This document contains no calculations or measurements, only machine-learned estimates of what each named method would give. Some random noise has been added.

The entry for a single Ag interstitial at an interface site in the Ru (hcp)/Si(111) stack (remark: an idealized interface) records the estimated r2SCAN interfacial segregation energy as -2.3 eV.
Method: estimated r2SCAN; property: segregation energy (final minus initial energy as the dopant leaves the semiconductor interior for the best interface site); structure: Zn occupying one Ge site at an interface site in the Hf/Ge(001) stack (remark: an idealized interface); value: -1.26 eV.
Within estimated r2SCAN, the segregation energy (energy change on moving the dopant from inside the semiconductor to its most stable interface site) for the O_i defect at the interface between PdGa5 and Si(110) (remark: an idealized interface) comes to about -0.3 eV.
Estimated r2SCAN puts the interface segregation energy for F at an interstitial site where BaGe6 meets Si(001) (remark: an idealized interface) at -2.8 eV.
In estimated r2SCAN, the segregation energy per atom (most stable interface position minus a position inside the semiconductor) associated with an interface between Pd2Si and Ge(111) containing the Nb interstitial (remark: an idealized interface) is -3.04 eV.
For substitutional Si on the Ge site at the interface between Y3Si5 and Ge(111) (remark: an idealized interface), the segregation energy per atom (most stable interface position minus a position inside the semiconductor) expected from estimated r2SCAN is about 0.2 eV.
Applied to the Pt_i defect placed at the Zr2Si (relaxed from COD 2310931)-on-Si(111) interface (remark: an idealized interface), estimated r2SCAN gives the dopant segregation energy (best interface site relative to the semiconductor interior, negative if the interface is preferred) as -2.2 eV.
If estimated r2SCAN is used for alpha-FeSi2 on Si(001) with P at a site normally held by Si at the interface (remark: an idealized interface), the resulting segregation energy is -0.74 eV.
Estimated r2SCAN puts the segregation energy per dopant atom for substitutional Te at the buried interface of Mo3Si-covered Si(111) (remark: an idealized interface) at about -1.9 eV.
